Machine-learning estimates, not calculations

Calculations on Al on C's site next to interstitial F in 3C-SiC (F-43m) with surrogate HSE06 (remark: shallow levels aren't counted) yield a location of ε(-1/-2) above the valence band edge of 2.23 eV.